Estimated by a model fitted to DFT

With estimated hybrid DFT (HSE06), we obtain for Br on N's site next to O on N's site in wurtzite GaN in P63mc an association energy for Fermi energy at the valence band edge (positive if bound) of -0.77 eV.
Calculations on Ca on Ga's site next to interstitial Fe in β-Ga2O3 in C2/m with ML-predicted hybrid DFT (HSE06) yield an association energy for Fermi energy at mid-gap (positive if bound) of 1.02 eV.
Calculations on Ca substituting for Hf neighboring Mg substituting for Hf in HfZrO₄ in Pc (alloy in an ordered configuration) with ML-predicted hybrid DFT (HSE06) yield an association energy for Ca_Hf (q = 0) + Mg_Hf (q = -1) ⇌ (Ca_Hf–Mg_Hf) (q = -1) (positive if bound) of 1.13 eV.
With estimated hybrid DFT (HSE06), we obtain for Cu substituting for Hf neighboring Lu substituting for Hf in m-HfO₂ (remark: shallow levels aren't counted) a trap level Et − Ev (-3/-4) of 3.45 eV.
With surrogate hybrid DFT (HSE06), we obtain for Ge hopping between interstitial positions in SnO₂ in P4₂/mnm (rutile, 2+ charge state) a migration barrier of 1 eV.
With estimated hybrid DFT (HSE06), we obtain for interstitial Be next to interstitial H in diamond-cubic Ge in Fd-3m an association energy for Beᵢ (q = 0) + Hᵢ (q = +1) ⇌ (Beᵢ–Hᵢ) (q = +1) (positive if bound) of 1.74 eV.
Calculations on S substituting for Sb neighboring H in an interstitial position in zinc-blende GaSb with ML-predicted hybrid DFT (HSE06) yield an association energy for Fermi energy at the conduction band edge (positive if bound) of 1.15 eV.
With ML-predicted hybrid DFT (HSE06), we obtain for Li substituting for Al neighboring N in an interstitial position in alpha-Al₂O₃ (remark: shallow levels aren't counted) a trap level Et − Ev (-2/-3) of 4.84 eV.
With ML-predicted hybrid DFT (HSE06), we obtain for Ga substituting for Y neighboring N substituting for O in cubic Y₂O₃ an association energy for Ga_Y (q = -2) + N_O (q = -1) ⇌ (Ga_Y–N_O) (q = -3) (positive if bound) of -0.17 eV.
With ML-hybrid DFT (HSE06), we obtain for Be substituting for Mo neighboring Ta substituting for Mo in 2H-MoS₂ in P6₃/mmc an association energy for Be_Mo (q = -1) + Ta_Mo (q = -1) ⇌ (Be_Mo–Ta_Mo) (q = -2) (positive if bound) of -0.23 eV.
Calculations on Ta substituting for Zr neighboring W substituting for Zr in m-ZrO₂ with ML-predicted hybrid DFT (HSE06) (remark: shallow levels aren't counted) yield a trap level Et − Ev (-1/-2) of 5.21 eV.
With estimated DFT (r2SCAN), we obtain for Ru hopping between interstitial positions in CdTe in F-43m (zinc-blende, 3+ charge state) a migration barrier of 0.86 eV.
With surrogate hybrid DFT (HSE06), we obtain for Ag substituting for Al neighboring Y substituting for Al in 2H-AlN (remark: shallow levels aren't counted) a trap depth Ec − Et (0/-1) of 4.36 eV.
With estimated DFT (r2SCAN), we obtain for vacancy-mediated N diffusion on the F sublattice in YF₃ in Pnma (orthorhombic, 1- charge state) a migration barrier of 0.86 eV.
With estimated hybrid DFT (HSE06), we obtain for Cu substituting for Si neighboring S substituting for O in α-quartz SiO₂ in P3₂21 an association energy for Fermi energy at mid-gap (positive if bound) of 3.22 eV.
With surrogate DFT (r2SCAN), we obtain for La migration by the interstitial mechanism in Cu2O in Pn-3m (cuprite, charge +3) a migration barrier of 0.81 eV.